All results below come from a machine-learned surrogate that estimates what the named method would give; none is a calculation or measurement. Some random noise has been added.

For the Sb_Si substitutional defect at the interface of Si(001) with an overlayer of CaAl₂ (relaxed from COD 1010450) (remark: an idealized interface), the ML-predicted r2SCAN solute segregation energy (energy with the dopant at its preferred interface site less that with it in the semiconductor) is about -1.3 eV.
Evaluating the segregation energy (minimum dopant energy over interface sites minus its energy within the semiconductor) for substitutional Te on the Si site at the interface between Cr and Si(111) (remark: an idealized interface) with ML-predicted r2SCAN gives -1.49 eV.
The table lists the ML-predicted r2SCAN+rVV10 relaxed work of separation (impurity left on the energetically preferred surface) for Ti-terminated TiB₂(0001) (aluminium diboride type) covered first with B at an areal density of 11.6 nm^-2 and then with TiN(001) (remark: this method has passed no lab check, and failed one on pairs that react) as 3.0 J/m².
The ML-predicted r2SCAN data give the dopant segregation energy for the K (bcc)/Si(111) heterointerface hosting the B_Si substitutional defect (remark: an idealized interface) as about -0.2 eV.
Note that the ML-predicted HSE06 pair binding energy (neutral defects, energy cost of separating the pair) for the Ag_Cd-Naᵢ complex in zinc-blende CdTe (F4̄3m, cubic) is about 2.0 eV.
ML-predicted HSE06 E_bind (neutral pair from neutral constituents, energy released on pairing) for Mo_C–N_C in cubic C (No. 227): 4.69 eV.
